Estimated by a model fitted to DFT

When the hcp Lu(0001)/monoclinic Ni3Sn4(20-1) interface is calculated with surrogate r2SCAN+rVV10, the work of separation W_sep is 3.11 J m-2.

We ran surrogate r2SCAN+rVV10 on a Ga(010) coating on thortveitite-type Y2Si2O7(111) (remark: this method failed a lab check: a work of adhesion's change between two substrates) and found that its work of separation W_sep is 0.62 J m-2.

When Fm-3m Al(100) on Pnma BiF3(101) is calculated with surrogate r2SCAN+rVV10 (remark: this method failed a lab check: work of separation), the work of separation W_sep is 1.07 J m-2.

We ran surrogate r2SCAN+rVV10 on the cubic Nb3Pt(111)/cubic La(100) interface and found that its work of separation W_sep is 3.22 J m-2.

When Pnma IrSi(101) on Fm-3m LiI(100) is calculated with surrogate r2SCAN+rVV10 (remark: this method failed a lab check: work of separation), the work of separation W_sep is 0.41 J m-2.

We ran surrogate r2SCAN+rVV10 on the cubic Nb3Sn(100)/tetragonal ZrO2(001) interface (remark: this method failed a lab check: work of separation) and found that its work of separation W_sep is 2.11 J m-2.

When the tetragonal NiF2(100)/cubic BaS(100) interface is calculated with surrogate r2SCAN+rVV10, the work of separation W_sep is 0.76 J m-2.

When the rhombohedral CaGa2As2(10-14)/trigonal CaCd2Sb2(0001) interface is calculated with surrogate r2SCAN+rVV10, the work of separation W_sep is 0.89 J m-2.